# Machine-learning estimates for materials that may not exist

ML-r2SCAN meta-GGA run on orthorhombic cadmium beryllium sulfide (CdBe3S4) [No. 31], (010) facet finished: ionization energy = 6.5 eV
ML-r2SCAN meta-GGA run on orthorhombic RbCu2ClS4(010) surface [No. 40] finished: ionization energy = 4.3 eV
ML-r2SCAN meta-GGA run on monoclinic Ga24HfSi5O48(101) surface [No. 10] finished: ionization energy = 8.0 eV
ML-r2SCAN meta-GGA run on V2ZnSnTe2Se2 [C2], (100) surface finished: ionization energy = 4.7 eV
ML-r2SCAN+rVV10 run on monoclinic yttrium molybdenum nitride (YMoN2) [No. 13], (12-1) facet finished: ionization energy = 2.5 eV
ML-r2SCAN+rVV10 run on rhombohedral Na8Si7O18(01-12) surface [No. 166] finished: ionization energy = 4.9 eV
ML-r2SCAN+rVV10 run on cubic K3SbTe4(310) surface [No. 217] finished: ionization energy = 4.6 eV
ML-r2SCAN meta-GGA run on Sb2ZnO6 [P-31m], (0001) surface finished: ionization energy = 8.0 eV
ML-r2SCAN meta-GGA run on monoclinic barium silver gallium selenide (BaAg3GaSe4) [No. 12], (110) facet finished: ionization energy = 5.0 eV
ML-r2SCAN+rVV10 run on triclinic Sc2OF4(010) surface [No. 2] finished: ionization energy = 8.3 eV
ML-r2SCAN meta-GGA run on orthorhombic K2SeS2(100) surface [No. 71] finished: ionization energy = 4.5 eV
ML-r2SCAN meta-GGA run on trigonal lithium gadolinium phosphide (Li3GdP2) [No. 164], (0001) facet finished: ionization energy = 3.1 eV
ML-r2SCAN meta-GGA run on RaHfO3 [I4/mcm], (110) surface finished: ionization energy = 4.9 eV
ML-r2SCAN meta-GGA run on cubic cesium bismuth oxide (Cs3BiO3) [No. 198], (110) facet finished: ionization energy = 3.4 eV
ML-r2SCAN+rVV10 run on orthorhombic Al2GaBi3Te2Se7(100) surface [No. 62] finished: ionization energy = 5.6 eV
ML-r2SCAN+D4 run on GdY14SbC7I20 [Cmc21], (041) surface finished: ionization energy = 4.5 eV
ML-r2SCAN meta-GGA run on monoclinic YSbS3(010) surface [No. 11] finished: ionization energy = 5.7 eV
ML-r2SCAN meta-GGA run on orthorhombic magnesium calcium oxide (MgCa2O3) [No. 62], (102) facet finished: ionization energy = 4.2 eV
ML-r2SCAN+U run on monoclinic copper chromium oxide (CuCr3O8) [No. 12], (10-1) facet finished: ionization energy = 6.6 eV
ML-r2SCAN meta-GGA run on rhombohedral TbSi2N3Cl2(0001) surface [No. 155] (remark: 4f levels left out) finished: ionization energy = 7.3 eV
ML-r2SCAN meta-GGA run on rhombohedral sodium rhodium selenide (NaRhSe2) [No. 166], (10-14) facet finished: ionization energy = 4.6 eV
ML-r2SCAN meta-GGA run on trigonal SrGaSiH(11-20) surface [No. 156] finished: ionization energy = 4.0 eV
ML-r2SCAN meta-GGA run on triclinic Nb8AlV6BO32(010) surface [No. 2] finished: ionization energy = 5.1 eV
ML-r2SCAN meta-GGA run on monoclinic yttrium cobalt nickel oxide (Y5Co2Ni3O18) [No. 5], (151) facet finished: ionization energy = 5.7 eV
ML-r2SCAN+rVV10 run on monoclinic potassium zinc zirconium selenide (K2ZnZrSe4) [No. 12], (20-1) facet finished: ionization energy = 4.1 eV
ML-r2SCAN meta-GGA run on orthorhombic GaSCl(010) surface [No. 63] finished: ionization energy = 7.5 eV
ML-r2SCAN meta-GGA run on CsRb3Ag2Sb2 [Pm], (10-3) surface finished: ionization energy = 2.4 eV
ML-r2SCAN+rVV10 run on rhombohedral CsLaCd2Te2S2(01-12) surface [No. 166] finished: ionization energy = 4.8 eV
ML-r2SCAN+U run on tetragonal cadmium manganese oxide (CdMn4O5) [No. 87], (001) facet finished: ionization energy = 4.1 eV
ML-r2SCAN+rVV10 run on hexagonal terbium nitride (TbN) [No. 186], (10-10) facet (remark: 4f levels left out) finished: ionization energy = 3.1 eV
ML-r2SCAN meta-GGA run on triclinic KSn2Ge2As5(121) surface [No. 2] finished: ionization energy = 4.5 eV
ML-r2SCAN+rVV10 run on SbSiS3 [R-3], (0001) surface finished: ionization energy = 5.6 eV